Surrogate-model predictions

compound & theory & remark & ideal work of separation [J m⁻²] \\
\hline
Hf (0001) with a Ho (10-10) overlayer & ML-estimated r²SCAN+rVV10 & - & 3.03 \\
SrCaSi (100) with a TiSi$_2$ (111) (Fddd) overlayer & ML-estimated r²SCAN+rVV10 & this method failed a lab check: work of separation & 1.44 \\